Estimates for ideal, clean interfaces

Nb6C5 (110) [C2/m] covered by Tc (10-10) [P6_3/mmc] by estimated r2SCAN+rVV10 → work of separation 4.92 J/m2
Pm-3m TbZn(100) on Fm-3m NaCl(100) by estimated r2SCAN+rVV10 (remark: this method failed a lab check: work of separation) → work of separation 0.49 J/m2
Mo2B (001) [I4/mcm] covered by ScS (100) [Fm-3m] by estimated r2SCAN+rVV10 → work of separation 2.31 J/m2
Pnma MgB4(101) on P63mc BeO(11-20) by estimated r2SCAN+rVV10 → work of separation 1.44 J/m2
YSi (111) [Cmcm] covered by FePt (001) [P4/mmm] by estimated r2SCAN+rVV10 → work of separation 4.1 J/m2
P4/nmm ZrSiS(001) on I4/mcm W2B(101) by estimated r2SCAN+rVV10 → work of separation 2.41 J/m2
PbClF (001) [P4/nmm] covered by TaNi2 (001) [I4/mmm] by estimated r2SCAN+rVV10 (remark: this method failed a lab check: work of separation) → work of separation 0.75 J/m2
SrNb2O6 (101) [P2_1/c] covered by ZnWO4 (110) [P2/c] by estimated r2SCAN+rVV10 → work of separation 1.35 J/m2